Output of a DFT surrogate for materials that may not exist.

ML-r2SCAN with HSE06's shift predicts that amorphous Si₀.₅P₀.₄₁H₀.₀₉ (ρ = 2.071 g/cm³) (remark: a learned potential made the glass; this method failed a lab check) has a refractive index n at λ = 633 nm of 3.49.
ML-r2SCAN with HSE06's shift gives amorphous Ni51W25Si24 oxide (remark: a learned potential made the glass; this method failed a lab check) a refractive index n at λ = 633 nm of 1.831.
ML-r2SCAN with HSE06's shift predicts that amorphous BiAlOx (Bi:Al = 58:42) (remark: a learned potential made the glass; this method failed a lab check) has a refractive index n at λ = 633 nm of 2.167.
ML-r2SCAN with HSE06's shift predicts that amorphous Si₀.₄₆Zr₀.₃₅La₀.₁₉O₁.₉ (remark: a learned potential made the glass; this method failed a lab check) has a refractive index n at λ = 633 nm of 1.844.
ML-r2SCAN with HSE06's shift predicts that amorphous lanthanum aluminum hafnium oxynitride (La₀.₄₅Al₀.₃₃Hf₀.₂₂O₁.₀₅₄N₀.₃₇) (remark: a learned potential made the glass; this method failed a lab check) has a refractive index n at λ = 633 nm of 2.116.
ML-r2SCAN with HSE06's shift gives amorphous Al40Zr33Y27 oxide (remark: a learned potential made the glass; this method failed a lab check) a refractive index n at λ = 633 nm of 1.951.
ML-r2SCAN with HSE06's shift predicts that amorphous Hf68Si24Ni8 oxide (remark: a learned potential made the glass; this method failed a lab check) has a refractive index n at λ = 633 nm of 1.941.
ML-r2SCAN with HSE06's shift predicts that amorphous hafnium lanthanum aluminum oxynitride (Hf₀.₈₃La₀.₁₂Al₀.₀₅O₁.₁₂₃N₀.₅₂₈) (remark: a learned potential made the glass; this method failed a lab check) has a refractive index n at λ = 633 nm of 2.308.
ML-r2SCAN with HSE06's shift gives amorphous Ti39Zr37La24 oxide (remark: a learned potential made the glass; this method failed a lab check) a refractive index n at λ = 633 nm of 2.211.
ML-r2SCAN with HSE06's shift gives amorphous Al44Hf28Nb28 oxide (remark: a learned potential made the glass; this method failed a lab check) a refractive index n at λ = 633 nm of 1.990.
ML-r2SCAN with HSE06's shift gives amorphous SiSnGeOx (Si:Sn:Ge = 84:10:6) (remark: a learned potential made the glass; this method failed a lab check) a refractive index n at λ = 633 nm of 1.523.
ML-r2SCAN with HSE06's shift predicts that amorphous Al₀.₅₈Si₀.₂₂Ta₀.₂O₁.₈₁ (remark: a learned potential made the glass; this method failed a lab check) has a refractive index n at λ = 633 nm of 1.726.